Approximate values from a learned model for possibly hypothetical materials

At the ML-r2SCAN+rVV10 level, SnPb3AlKRbCs (space group #81) shows a predicted energy band gap of 0.38 eV.
According to ML-r2SCAN+U, K2FeInO4 (space group P2/m) has a predicted energy band gap of 2.48 eV.